README: all listed values are machine-learned estimates of what the stated method would give and should not be cited as calculations or measurements. Some random noise has been added.

Using ML-estimated HSE06, we find that the binding energy (positive if they attract) (between neutral defects) for La_Al–Zr_Al in θ-Al2O3 (C2/m, #12) is about 0.4 eV.
Within ML-estimated HSE06, the binding energy (positive if they attract) (between neutral defects) for S on O's site next to interstitial Al in α-Al2O3 (R-3c) comes to -0.2 eV.
In ML-estimated HSE06, the pair binding energy for neutral pair from neutral constituents (isolated defects minus complex) associated with Bi on Zn's site next to interstitial Ru in wurtzite ZnO (P63mc) is 0.98 eV.
For the neutral-pair binding energy of an adsorbed nitrogen atom and an added titanium atom on top of the layer in adjacent positions in the monolayer MoSe2 lattice, ML-estimated HSE06 yields 3.2 eV.
The entry for C on O's site next to interstitial Ta in cubic Sc2O3 (Ia-3) records the ML-estimated HSE06 pair binding energy (positive if bound) for neutral pair from neutral constituents as about 6.10 eV.
System: an extra hafnium atom on the monolayer paired with the Bi_Te substitutional defect at nearest-neighbour distance in monolayer MoTe2; functional: ML-estimated HSE06; neutral-pair binding energy (positive when the pair is more stable than its separate neutral parts): about 1.1 eV.
Using ML-estimated HSE06, we find that the binding energy (positive if they attract) (between neutral defects) for a chlorine interstitial defect paired with a tellurium atom occupying a fluorine lattice site in fluorite CaF2 is 2.0 eV.
The short answer is that the ML-estimated HSE06 association energy for neutral pair from neutral constituents (energy cost of separating the pair) for a pair made of Ta replacing Zn and a Nb interstitial (Ta_Zn–Nb_i) in monoclinic InGaZnO4 (P2/m, monoclinic, ordered mixed crystal) is -0.55 eV.
What does ML-estimated HSE06 give for the E_bind for neutral defects (isolated defects minus complex) of the sodium-cobalt pair (Na_Ge–Co_i) in rutile germanium(IV) oxide? 6.13 eV.
Result for a pair made of a titanium atom occupying a copper lattice site and an oxygen-site vacancy in cuprite (red copper oxide), ML-estimated HSE06 level, binding energy of the complex (neutral pair from neutral constituents, energy cost of separating the pair): 0.1 eV.
For a system consisting of Te on F's site next to interstitial Ti in CaF2 (Fm-3m), the ML-estimated HSE06 E_bind for neutral defects (positive = bound) is about 5.5 eV.
Density functional theory with ML-estimated HSE06 puts the association energy for neutral pair from neutral constituents (> 0 is attractive) for the Cr-Hf pair (Cr(In)–Hfᵢ) in bixbyite In₂O₃ at 1.7 eV.
The table lists the ML-estimated HSE06 pair binding energy (neutral pair from neutral constituents, positive means attraction) for Al on In's site next to interstitial B in bixbyite In2O3 (Ia-3) as 1.0 eV.
